Learned estimates of DFT results (not simulated directly)

[ML-r²SCAN+U] Cu2NiO4 (Fdd2): lead of parallel spins over the best other order = -11 meV per magnetic atom
[ML-DFT (r2SCAN)] Au4Sb (I4/m): states at the Fermi level = 0.287 per eV per atom
[ML-DFT (r2SCAN)] Zr6Ti9Cu12Ni2Pd8 (C2/m): mean interband ε2 from 800 to 2500 nm = 43.6
[ML-DFT (r2SCAN)] CaRhF6 (P312): bulk over shear modulus = 2.57
[ML-DFT (r2SCAN)] SiTeSe (I212121): largest longitudinal g = 32 mV m/N
[ML-DFT (r2SCAN)] ordered Sr0.5Ca0.5PdIn2 (Amm2): elastic constant (C44) = 23.8 GPa
[ML-DD-RSH-CAM] SrTl2O4 (P21/c), point defect Pb_Tl (remark: further charges may be stable): transition level below conduction band (+1/0) = 0.24 eV
[ML-r²SCAN+rVV10] C8H5BF3IO4 (P-1): distance to the next conduction band = 0.09 eV
[ML-DFT (r2SCAN)] CaSn3Au2 (Pm-3): elastic constant (C11) = 85 GPa
[ML-r²SCAN+rVV10] ordered V2GaSi0.75Ge0.25S6 (C2): formation energy with spin-orbit coupling = -0.98 eV/atom
[ML-DFT (r2SCAN)] Sr3Sm4O9 (R3): universal anisotropy index = 0.39
[ML-r²SCAN with spin–orbit coupling] Cs3SeTe3 (C2/m): r2SCAN gap with the coupling = 0.78 eV
[ML-r²SCAN shifted to the HSE06 gap] LaScNi2Bi2 (P-4m2): refractive index at 589 nm = 4.33
[ML-DFT (r2SCAN)] Cs2B6H6 (Fm-3m): universal anisotropy index = 0.35
[ML-r²SCAN+U] Cu2GeO3 (P-1), at T = 300 K: median speed (heat carriers) = 2.50 km/s
[ML-DFT (r2SCAN)] Sr4ScNb3N8 (R-3m): elastic constant (C11) = 351 GPa